Estimates for ideal, clean interfaces

1. cubic rubidium sulfide (111) covered by monoclinic zirconia (110): ML-estimated r2SCAN+rVV10 ideal work of separation 0.63 J/m^2
2. P-6m2 WC(10-10) on F-43m InP(100): ML-estimated r2SCAN+rVV10 (remark: this method failed a lab check: work of separation) ideal work of separation 2.51 J/m^2
3. hexagonal molybdenum monocarbide (10-10) covered by monoclinic Sr2Ru3O10 (10-1): ML-estimated r2SCAN+rVV10 ideal work of separation 2.64 J/m^2
4. cubic boron arsenide (110) covered by cubic V3Sn (100): ML-estimated r2SCAN+rVV10 (remark: this method failed a lab check: work of separation) ideal work of separation 2.56 J/m^2